Properties predicted by machine learning for real and hypothetical materials (not first-principles results)

Calculations on H6Li4Ru (R-3c) (T = 300 K) with ML-DFT (r2SCAN) yield a lattice thermal conductivity at a grain size of 100 nm of 3.39 W/m-K.